Surrogate-model predictions

Fm-3m Ag(110) on I4/mmm VNi3(101) / estimated r²SCAN+rVV10 / work of separation W_sep: 3.5 J m⁻²
orthorhombic Co₂Si(100)/orthorhombic TlF₃(101) interface / estimated r²SCAN+rVV10 (remark: this method failed a lab check: work of separation) / work of separation W_sep: 3.2 J m⁻²
Fd-3m ZrMo2(110) on Pa-3 SrN2O6(110) / estimated r²SCAN+rVV10 (remark: this method failed a lab check: work of separation) / work of separation W_sep: 3 J m⁻²
α-Pt₂Si(101)/orthorhombic InS(010) interface / estimated r²SCAN+rVV10 (remark: this method failed a lab check: work of separation) / work of separation W_sep: 1.4 J m⁻²
orthorhombic Ag₃Sn(100)/rhombohedral CuInO₂(01-12) interface / estimated r²SCAN+rVV10 (remark: this method failed a lab check: work of separation) / work of separation W_sep: 1 J m⁻²
Pmmn Cu3Ge(100) on P21/m HfS3(001) / estimated r²SCAN+rVV10 (remark: this method failed a lab check: work of separation) / work of separation W_sep: 0.5 J m⁻²
orthorhombic ZrGe₂(010)/rhombohedral Sb₂Te₃(0001) interface / estimated r²SCAN+rVV10 (remark: this method failed a lab check: work of separation) / work of separation W_sep: 1.2 J m⁻²
α-BiTaO₄(010)/hexagonal ZnO(10-10) interface / estimated r²SCAN+rVV10 / work of separation W_sep: 0.8 J m⁻²
monoclinic HfTe₃(001)/hexagonal CdSe(11-20) interface / estimated r²SCAN+rVV10 (remark: this method failed a lab check: work of separation) / work of separation W_sep: 0.2 J m⁻²
Sn(100) on Al-ended Ti3AlC2(0001) (312 MAX structure) / estimated r²SCAN+rVV10 (remark: this method has passed no lab check, and failed one on pairs that react) / work of separation W_sep: 1.5 J m⁻²
cubic MgAg(100)/hexagonal LiO(10-12) interface / estimated r²SCAN+rVV10 (remark: this method failed a lab check: work of separation) / work of separation W_sep: 5 J m⁻²
P3221 SiO2(10-10) on P-3m1 BaMg2P2(0001) / estimated r²SCAN+rVV10 / work of separation W_sep: 2 J m⁻²
hexagonal Zr₅Al₃C(10-10)/orthorhombic HfSi₂(021) interface / estimated r²SCAN+rVV10 / work of separation W_sep: 3.1 J m⁻²
hexagonal LaGa₂(10-12)/D0a TaNi₃(010) interface / estimated r²SCAN+rVV10 / work of separation W_sep: 3.7 J m⁻²
R-3c LaCuO3(01-12) on Cmc21 WP2(021) / estimated r²SCAN+rVV10 / work of separation W_sep: 3 J m⁻²
cubic Nb₃Ge(111)/CsCl-type SmRh(111) interface / estimated r²SCAN+rVV10 / work of separation W_sep: 3.7 J m⁻²